# Predictions of a model fitted to DFT for known or invented materials

## Rh5NiSe8 [F-43m], single Rh ↔ Ni site swap, charge: 0
ML-r2SCAN results
energy cost of swapping two nearby atoms: 0.24 eV